Crystal & Method & Remark & Work of separation [J/m²] \\
\hline
C2/c Ta2O5(110) on Pnma PtGe(001) & ML-r2SCAN+rVV10 & this method failed a lab check & 1.09 \\
tantalum phosphide (001) on top of NbBO4(110) & ML-r2SCAN+rVV10 & this method failed a lab check & 3.11 \\
CoPt(101) on top of barium stannate (110) & ML-r2SCAN+rVV10 & this method failed a lab check & 1.88 \\
beryllium oxide (0001)A on top of zinc orthostannate (010) [spinel (110)] & ML-r2SCAN+rVV10 & this method failed a lab check & 2.31 \\
P6422 TaSi2(10-10) on Fd-3m LaRh2(111) & ML-r2SCAN+rVV10 & this method failed a lab check & 3.89 \\
KTbS2(10-14) on top of rhombohedral lanthanum aluminate (10-14), lattice match 2 & ML-r2SCAN+rVV10 & this method failed a lab check & 0.91 \\
Ir3Si4(100) on top of sodium hydride (100) & ML-r2SCAN+rVV10 & this method failed a lab check & 1.29 \\
lanthanum monosulfide (100) on top of niobium diboride (10-11) & ML-r2SCAN+rVV10 & this method failed a lab check & 1.73 \\
Ba3As2O8(0001) on top of molybdenum(110), lattice match 3 & ML-r2SCAN+rVV10 & this method failed a lab check & 0.91 \\
molybdenum phosphide (10-10) on top of copper antimony disulfide (001) & ML-r2SCAN+rVV10 & this method failed a lab check & 0.79 \\
Pm-3m ScPt3(111) on P63/mmc Ho(0001) & ML-r2SCAN+rVV10 & this method failed a lab check & 4.11 \\
Nb3Pt(111) on top of titanium dioxide (101) [I41/amd] & ML-r2SCAN+rVV10 & this method failed a lab check & 2.41 \\
molybdenum diselenide (0001) on top of zirconium dihydride (112), lattice match 4 & ML-r2SCAN+rVV10 & this method failed a lab check & 0.95 \\
trigonal lanthanum oxide (01-11) on top of copper indium sulfide (103) & ML-r2SCAN+rVV10 & this method failed a lab check & 1.01 \\
LaRh(001) on top of diplatinum silicide (100) & ML-r2SCAN+rVV10 & this method failed a lab check & 3.08 \\
niobium arsenide (001) on top of praseodymium oxytelluride (101) & ML-r2SCAN+rVV10 & this method failed a lab check & 1.53 \\
Ti3AlC(100) on top of bcc tungsten(110) & ML-r2SCAN+rVV10 & this method failed a lab check & 4.62 \\
P6/mmm YSi2(10-11) on Pnma SrGd2O4(001) & ML-r2SCAN+rVV10 & this method failed a lab check & 1.12 \\
rhodium silicide (100) on top of Ag3Sn(001), lattice match 3 & ML-r2SCAN+rVV10 & this method failed a lab check & 1.79 \\
C2/c SrGa4O7(110) on Ia-3d Y3Al5O12(100) & ML-r2SCAN+rVV10 & this method failed a lab check & 2.21 \\
monoclinic molybdenum dioxide (10-1) on top of silver aluminum selenide (103) & ML-r2SCAN+rVV10 & this method failed a lab check & 1.04 \\
thallium monoselenide (211) on top of ferroelectric orthorhombic zirconia(210) & ML-r2SCAN+rVV10 & this method failed a lab check & 0.78 \\
Pm-3m NdHg(100) on Fm-3m KF(100) & ML-r2SCAN+rVV10 & this method failed a lab check & 0.54 \\
Nb2B3(010) on top of AgScO2(01-12) & ML-r2SCAN+rVV10 & this method failed a lab check & 2.45 \\
calcium selenide (100) on top of Nb2Se9(001) & ML-r2SCAN+rVV10 & this method failed a lab check & 0.33 \\
P42/mnm IrO2(110) on I4/mmm MoSi2(001) & ML-r2SCAN+rVV10 & this method failed a lab check & 3.68 \\
yttrium diboride (10-11) on top of copper(111), lattice match 3 & ML-r2SCAN+rVV10 & this method failed a lab check & 2.81 \\
boron arsenide (110) on top of Na3AgO2(001) & ML-r2SCAN+rVV10 & this method failed a lab check & 0.51 \\
nickel(111) on top of cubic carbon(100), lattice match 2 & ML-r2SCAN+rVV10 & this method failed a lab check & 4.78 \\
zirconium disulfide (0001) on top of thorium silicate (100) & ML-r2SCAN+rVV10 & this method failed a lab check & 0.37 \\
indium monosulfide (100) on top of LaZn5(11-21) & ML-r2SCAN+rVV10 & this method failed a lab check & 1.20 \\
tin(100) on top of gallium selenide (0001) [P63/mmc] & ML-r2SCAN+rVV10 & this method failed a lab check & 0.32 \\